Compound, Theory, Remark, Elastic modulus [GPa]
amorphous Ni0.84Al0.12P0.04, ML-r²SCAN, a learned potential made the glass; the modulus is about 15% above a fully relaxed glass's, 124
amorphous S0.75Ge0.14Sn0.11, ML-r2SCAN+rVV10, a learned potential made the glass, 15.7